Surrogate-model predictions

compound & functional & W$_{sep}$ [J m⁻²] \\
\hline
bismuth sulfide (100) [Pnma] deposited on platinum dioxide (010) [Pnnm] & ML-predicted r²SCAN+rVV10 & 0.77 \\
Pm-3m FeNi3(111) on P4/mmm Ba2Nb5O9(001) & ML-predicted r²SCAN+rVV10 & 2.02 \\